Estimates, from a fitted model

For each compound: ML-estimated band gap energy [eV]; ML-estimated mean atomic volume [Å³]; ML-estimated bulk modulus [GPa]; ML-estimated formation energy [eV/atom]; ML-estimated dielectric constant
cesium hexachloroosmate(IV) (Cs2OsCl6), 1.7, 30, 12.3, -1.49, 5.8
Cu3As0.2Bi0.8S4, 0.77, 19.9, 70, -0.26, 14.9
Er0.99Tb0.01PtSb (erbium terbium platinum antimonide), 0.14, 23, 124, -1.27, 18.7
Ge3H3N3Na2O4, 4.3, 12.1, 49.6, -1.11, 6.5
BaIn2S6Si, 3.1, 24, 38.5, -1.19, 13.2
CuInS3, 1.3, 20, 58, -0.49, 13.9
Nd1.94Pr0.06O3, 4.8, 16.1, 137, -3.74, 21.6
Rb1.89Co0.93V0.11F6 (rubidium cobalt vanadium fluoride), 2.4, 16.7, 18.7, -2.52, 5.3
KHoSe2 (potassium holmium selenide), 3.2, 28, 40.4, -1.99, 10.9
Y0.9Ni0.1SbO4, 3.8, 12.5, 171, -2.58, 13.7
BiP0.6As0.4O4, 3.6, 13.1, 102, -1.83, 28.8
Ca2TaN3 (calcium tantalum nitride), 2.7, 15.4, 96, -1.42, 17.3
Rb6Zr3O9 [P21/c], 4.9, 19.7, 48.4, -2.76, 10.4
Sr2TeO, 3.2, 27, 51, -2.50, 11.9
C3EuO9Rb3, 3.4, 15.5, 39.8, -2.19, 7.1
Ga4In5S13 (gallium indium sulfide), 2.7, 23, 41.0, -0.86, 10.4
LiAg3TiSe4 (lithium silver titanium selenide), 1.7, 24, 35.6, -0.69, 8.0
TlSb2S4Cl, 1.9, 26, 22.7, -0.41, 40.3
Tl0.5In0.8Sn0.5Se2, 1.3, 28, 30.7, -0.52, 39.9
CuTiS2 (copper titanium sulfide), 0.79, 16.7, 81, -1.11, 24.8
HgS2Sb2Se2, 1.4, 26, 27.2, -0.26, 54
CsRuO3 (cesium ruthenium oxide), 0.9, 18.0, 38.0, -1.39, 14.6
Li2CdSn0.4Ge0.6S4, 3.0, 22, 43.6, -0.99, 8.0
LaBaCuS3 (lanthanum barium copper sulfide), 2.4, 24, 53, -1.97, 14.2
Y0.25Bi1.75MgMnO6, 2.0, 12.2, 119, -1.99, 42.2
O16P4Sm3Y, 7.6, 12.3, 132, -3.37, 9.7
Rb2InGaTe4 (rubidium indium gallium telluride), 1.7, 36, 17.5, -0.82, 9.4
DyPSZn, 1.9, 21, 77, -1.46, 15.1
cubic Cu0.07Ag0.93I (copper silver iodide) [F-43m, no. 216], 2.7, 33, 25.7, -0.32, 6.9
SrV2H12CN2O11, 3.3, 9.5, 33.7, -1.35, 6.6
KPSO2, 4.6, 20, 14.8, -1.96, 5.7
Te0.95O0.05, 0.41, 33, 20.5, -0.06, 42.7